formula & symmetry & system & method & formation energy [eV] \\
\hline
NbBaKS$_4$ & Pnma & neutral vacancy on the S sublattice (V$_{\mathrm{S}}$), S-rich & ML-r2SCAN & 3.6 \\
CaPtIn2 & Cmcm & neutral Pt vacancy, Pt-rich & ML-r2SCAN & 2.3 \\
In$_4$BaO$_7$ & Pnma & neutral vacancy on the Ba sublattice (V$_{\mathrm{Ba}}$), Ba-rich & ML-r2SCAN & 9.3 \\
Zr2Ta3Cr3N12 & Pmc21 & neutral N vacancy, N-rich & ML-r2SCAN & 0.0 \\
Mg4Ir15Sb & P4/mmm & neutral Ir vacancy, Ir-rich & ML-r2SCAN & 0.5 \\
YSi$_3$B$_2$ & P6/mmm & neutral vacancy on the B sublattice (V$_{\mathrm{B}}$), B-rich & ML-r2SCAN & 1.0 \\
SrY2Ge2 & I4/mmm & neutral Y vacancy, Y-rich & ML-r2SCAN & 2.3 \\
ordered Hf$_{0.75}$Ti$_{0.25}$Si$_{0.5}$Ge$_{0.5}$ & I4$_1$md & neutral vacancy on the Ge sublattice (V$_{\mathrm{Ge}}$), Ge-rich & ML-r2SCAN & 2.1 \\
PtRhMo$_2$ & Pmm2 & neutral vacancy on the Pt sublattice (V$_{\mathrm{Pt}}$), Pt-rich & ML-r2SCAN & 3.5 \\
PdCo$_3$N & Pm$\bar{3}$m & neutral vacancy on the N sublattice (V$_{\mathrm{N}}$), N-rich & ML-r2SCAN & 0.9 \\
LaAg2In3 & Immm & neutral In vacancy, In-rich & ML-r2SCAN & 1.0 \\
GaFe$_2$MoN & P4/mmm & neutral vacancy on the N sublattice (V$_{\mathrm{N}}$), N-rich & ML-r2SCAN & 0.9 \\
PdSr$_2$ & I4/mmm & neutral vacancy on the Sr sublattice (V$_{\mathrm{Sr}}$), Sr-rich & ML-r2SCAN & 1.4 \\
CoGa$_2$Ti$_3$GeC & Pmma & neutral vacancy on the Ga sublattice (V$_{\mathrm{Ga}}$), Ga-rich & ML-r2SCAN & 1.8 \\
thallium(I) phosphate & P6$_3$ & neutral vacancy on the O sublattice (V$_{\mathrm{O}}$), O-rich & ML-r2SCAN+rVV10 & 4.3 \\
KGaTe3 & P1 & neutral Te vacancy, Te-rich & ML-r2SCAN+rVV10 & 0.8 \\
strontium manganite & Pc & neutral vacancy on the O sublattice (V$_{\mathrm{O}}$), O-rich & ML-r2SCAN & 2.6 \\
CoNi$_8$P$_8$Ir$_7$ & P4/nmm & neutral vacancy on the P sublattice (V$_{\mathrm{P}}$), P-rich & ML-r2SCAN & 2.3 \\
NbGa$_3$Zn$_3$Si$_2$O$_{14}$ & P321 & neutral vacancy on the O sublattice (V$_{\mathrm{O}}$), O-rich & ML-r2SCAN & 4.6 \\
magnesium silicide & Fm$\bar{3}$m & neutral vacancy on the Si sublattice (V$_{\mathrm{Si}}$), Si-rich & ML-r2SCAN & 2.8 \\
ordered Mg$_{0.5}$Zn$_{0.5}$S & P$\bar{4}$m2 & neutral vacancy on the S sublattice (V$_{\mathrm{S}}$), S-rich & ML-r2SCAN & 4.3 \\
IrNi$_2$Te$_4$ & P6/m & neutral vacancy on the Ni sublattice (V$_{\mathrm{Ni}}$), Ni-rich & ML-r2SCAN & 0.4 \\
NiFe$_3$ & Immm & neutral vacancy on the Ni sublattice (V$_{\mathrm{Ni}}$), Ni-rich & ML-r2SCAN & 2.0 \\
Ta$_2$Sr$_3$O$_8$ & R$\bar{3}$m & neutral vacancy on the O sublattice (V$_{\mathrm{O}}$), O-rich & ML-r2SCAN+U & 6.0 \\